A fitted model's guesses for real and hypothetical materials.

| formula | symmetry | system | theory | WF [eV] |
|---|---|---|---|---|
| As7Ca3In7PdPt8 (100) surface | Pm | - | ML-DFT (r2SCAN) | 4.1 |
| Au3CuSb2 | I4/mmm | (110) surface | ML-DFT (r2SCAN) | 4.7 |
| ordered NbSe0.5S1.5 (01-13) surface | P3m1 | - | ML-r2SCAN+rVV10 | 5.7 |
| In2N3W2 (10-10) surface | P6_3/mmc | - | ML-DFT (r2SCAN) | 4.2 |